Estimated by a model fitted to DFT

crystal & functional & remark & work of separation [J/m²] \\
\hline
BaO-terminated cubic perovskite-type BaSnO$_{3}$ (001)–Zr (0001) interface & estimated r2SCAN+rVV10 & this method failed a lab check: a work of adhesion's change between two substrates & 1.56 \\
body-centered cubic Ta (100) on top of CuAu-type NbIr (101) & estimated r2SCAN+rVV10 & - & 4.52 \\
rock-salt NbN (100) on top of tetragonal YSi$_{2}$ (001) & estimated r2SCAN+rVV10 & - & 1.54 \\
cubic LaMg$_{2}$ (110) on top of body-centered cubic Li (100) & estimated r2SCAN+rVV10 & - & 1.26 \\